Estimates from a network trained on simulations for possibly hypothetical materials (not calculations).

Ag2HgSiTe2Se2 (C2), interstitial H | an ML model of the study of a defect (r2SCAN+rVV10, against HSE06's band edges) (remark: further charges may be stable) | E_f(defect) at EF = (EV + EC)/2 for the most favorable chemical potentials: 1.26 eV
interface of In0.5Al0.125Ga0.375P with HgTe0.6875Se0.3125, strained to Zn0.875Cd0.125Se (001) | ML-HSE06 with spin–orbit coupling (remark: this method failed a lab check) | conduction band lineup (HgTe0.6875Se0.3125 measured from In0.5Al0.125Ga0.375P): -1.14 eV
amorphous Se89Sc11 oxide | ML-DFT-r2SCAN (remark: a learned potential made the glass) | E_form: -1.64 eV per atom
ordered Ba0.25Sr0.5Ca0.25S(100) surface (#10) | ML-r2SCAN+rVV10 | valence band maximum below the vacuum level: 4.71 eV
BeSiTe3 (#2) | ML-r2SCAN and r2SCAN+rVV10 | total (electronic + ionic) dielectric constant: 9.3
Ba6Y4Cu3Pd2 (#15) | ML-DFT-r2SCAN | estimated E_gap: 0.00 eV
LaRh2B2N(001) surface (#139) | ML-DFT-r2SCAN | work function φ: 2.29 eV
CaCu(TeO3)2 (#15) | ML-DFT-HSE06 | high-frequency dielectric constant ε∞: 3.63